Estimates, from a fitted model

Columns: ML-estimated bulk modulus [GPa]; ML-estimated total thermal conductivity [W/(m K)]
Au0.99Cu0.01: 174 285
YAgSi2O6 (space group C2/c, #15): 103 2.16
SiMo1.02Te0.98: 76 10.3
VTi6O20: 67 3.09
Ni2Mo3W0.35N0.65: 334 12.2
Ce0.9Pr0.1CrGe3: 85 1.94
BiF: 46.1 24.3
Fe5Ge4: 136 3.63